Machine-learning estimates, not calculations

According to estimated r2SCAN+rVV10, hexagonal TaB2(0001) on a tetragonal TaMoN(001) substrate has a work of separation of 3.03 J/m². According to estimated r2SCAN+rVV10, hexagonal Sr(10-10) on a tetragonal SnO(001) substrate (remark: this method failed a lab check: work of separation) has a work of separation of 0.63 J/m².